Estimates, from a fitted model

Columns: ML-estimated band gap [electron-volts]; ML-estimated highest phonon frequency [cm⁻¹]; ML-estimated thermal conductivity κ [W/(m K)]
BiSrSe$_{3}$, 0.71 172 0.66
Rb$_{2}$EuGeSe$_{4}$, 2.0 264 0.9
CsCa$_{0.99}$Tm$_{0.01}$I$_{3}$ [Pnma, orthorhombic], 5.1 182 0.53
SrNa$_{6}$S$_{4}$, 3.2 251 2.9
CsSn$_{0.3}$Ge$_{0.7}$Br$_{3}$, 2.2 196 0.41
YAu$_{0.01}$Pd$_{0.99}$Bi, 0.10 164 2.5
GaTe$_{3}$As$_{2}$, 0.71 194 1.2
W$_{2}$NbCsO$_{7}$, 1.1 873 2.6
Cs$_{2}$SCl$_{6}$, 2.7 380 0.67
Ca$_{0.94}$Ba$_{0.06}$Se [Fm$\bar{3}$m, cubic], 4.0 208 6.0
Cs$_{2}$SnBr$_{0.3}$Cl$_{5.7}$, 4.4 316 0.69
SiNb$_{2}$O$_{4}$, 0.9 810 4.8
BeCdSi$_{2}$P$_{4}$, 2.2 563 16
Mn$_{2}$GeO$_{3}$Se, 2.9 671 2.2
TaRbTe$_{2}$O$_{7}$, 4.0 899 1.3
RbDy2LiS4 [Cmcm], 3.5 326 1.9
SrBaGeSe$_{4}$, 2.5 295 0.8
RbGdHgSe3, 2.4 216 0.70
CrGaTe4Tl2, 0.58 252 0.51
Er$_{0.6}$Te$_{2}$TlYb$_{0.4}$, 0.74 155 0.70
Cu$_{0.8}$CdIn$_{2.2}$Se$_{4}$, 1.1 213 2.3
TlGaS$_{0.2}$Te$_{1.8}$, 1.1 295 0.48
Li$_{6}$PS$_{5}$Br, 3.7 600 1.5
AlAg2Se2S, 2.0 451 0.27